A fitted model's guesses for known or invented materials (not calculations)

With ML-r²SCAN+rVV10, we obtain for a cubic NaCl(100)/monoclinic PrNbO<sub>4</sub>(22-1) stack (remark: this method failed a lab check) a work of interfacial separation of 0.69 J/m2.
With ML-HSE06+SOC, we obtain for Al0.5Ga0.5Sb/In0.375Al0.4375Ga0.1875Sb on In0.375Al0.625As(001) (remark: this method failed a lab check) a valence band lineup (Al<sub>0.5</sub>Ga<sub>0.5</sub>Sb measured from In<sub>0.375</sub>Al<sub>0.4375</sub>Ga<sub>0.1875</sub>Sb) of -0.15 eV.